Surrogate-model predictions

Cmcm Pd3Te2(110) on I4/mmm Sr4P2O(110) | ML-predicted r2SCAN+rVV10 (remark: this method failed a lab check: work of separation) | ideal work of separation 0.99 J m⁻²
film of TaSe3(10-2) (P21/m) on C(110) (Fd-3m) | ML-predicted r2SCAN+rVV10 (remark: this method failed a lab check: work of separation) | ideal work of separation 1.2 J m⁻²
film of Be(0001) (P63/mmc) on BaTiO3(110) (P4mm) | ML-predicted r2SCAN+rVV10 (remark: this method failed a lab check: work of separation) | ideal work of separation 1.67 J m⁻²
film of ScPt3(100) (Pm-3m) on SrNb4O6(001) (P4/mmm) | ML-predicted r2SCAN+rVV10 | ideal work of separation 2.4 J m⁻²
film of ZrRh3(100) (Pm-3m) on Co2FeSi(100) (Fm-3m) | ML-predicted r2SCAN+rVV10 | ideal work of separation 6.25 J m⁻²
Fd-3m LaPt2(100) on P42/nmc HfO2(001) | ML-predicted r2SCAN+rVV10 (remark: this method failed a lab check: work of separation) | ideal work of separation 1.59 J m⁻²
Cu(111) on Ta2C(01−11) (anti-CdI2 structure) | ML-predicted r2SCAN+rVV10 (remark: this method has passed no lab check, and failed one on pairs that react) | ideal work of separation 3.34 J m⁻²
film of Sm(0001) (P63/mmc) on Mo2C(101) (Pbcn) | ML-predicted r2SCAN+rVV10 | ideal work of separation 3.77 J m⁻²
film of TaN(10-10) (P-62m) on CrB(021) (Cmcm) | ML-predicted r2SCAN+rVV10 | ideal work of separation 5.32 J m⁻²
film of Al(111) (Fm-3m) on Pd3S(001) (Cmcm) | ML-predicted r2SCAN+rVV10 | ideal work of separation 3.06 J m⁻²
P-3m1 Ta2C(0001) on I4/mmm SnF4(001) | ML-predicted r2SCAN+rVV10 (remark: this method failed a lab check: work of separation) | ideal work of separation 1.82 J m⁻²
film of ScSb(100) (Fm-3m) on MgGeAs2(110) (I-42d) | ML-predicted r2SCAN+rVV10 (remark: this method failed a lab check: work of separation) | ideal work of separation 0.84 J m⁻²
film of FePt(001) (P4/mmm) on CdF2(111) (Fm-3m) | ML-predicted r2SCAN+rVV10 (remark: this method failed a lab check: work of separation) | ideal work of separation 1.36 J m⁻²
P6/mmm NbAu2(10-11) on Pm-3m FeRh(100) | ML-predicted r2SCAN+rVV10 | ideal work of separation 3.81 J m⁻²
P6/mmm BaAg5(11-21) on C2/m NbSb2(20-1) | ML-predicted r2SCAN+rVV10 | ideal work of separation 1.54 J m⁻²
film of SiTe2(0001) (P-3m1) on Nb3S4(10-10) (P63/m) | ML-predicted r2SCAN+rVV10 | ideal work of separation 1.46 J m⁻²
film of PdHg(101) (P4/mmm) on InSe(0001) (R3m) | ML-predicted r2SCAN+rVV10 (remark: this method failed a lab check: work of separation) | ideal work of separation 0.57 J m⁻²
film of FeAl3Si2(100) (Pbcn) on YSi2(103) (I41/amd) | ML-predicted r2SCAN+rVV10 | ideal work of separation 1.72 J m⁻²
film of Bi(01-12) (R-3m) on TiAl(001) (P4/mmm) | ML-predicted r2SCAN+rVV10 | ideal work of separation 2.96 J m⁻²
film of RuO2(110) (P42/mnm) on CaMg2As2(0001) (P-3m1) | ML-predicted r2SCAN+rVV10 (remark: this method failed a lab check: work of separation) | ideal work of separation 1.62 J m⁻²
V(110) in contact with W-terminated W2B(001) (CuAl2 structure) | ML-predicted r2SCAN+rVV10 (remark: this method has passed no lab check, and failed one on pairs that react) | ideal work of separation 6.12 J m⁻²
film of TbN(100) (Fm-3m) on WO3(001) (P4/nmm) | ML-predicted r2SCAN+rVV10 | ideal work of separation 1 J m⁻²
film of MgI2(0001) (P-3m1) on Ba2ZnSb2(110) (Ibam) | ML-predicted r2SCAN+rVV10 | ideal work of separation 0.22 J m⁻²
film of TiRe(100) (Pm-3m) on BaPdS2(110) (Cmcm) | ML-predicted r2SCAN+rVV10 (remark: this method failed a lab check: work of separation) | ideal work of separation 3.29 J m⁻²